Surrogate-model predictions

formula, method, remark, work of separation W_sep [J/m2]
I41/amd Sn(100) on P63/mmc ScAl3C3(0001), ML-r2SCAN+rVV10, this method failed a lab check: work of separation, 1.76
NbRh₃(110)/bcc W(111) stack, ML-r2SCAN+rVV10, -, 5.88
InSb(111)A/BaAgP(0001) stack, ML-r2SCAN+rVV10, -, 0.86
Pnma IrGe(011) on Fm-3m Al(100), ML-r2SCAN+rVV10, -, 2.51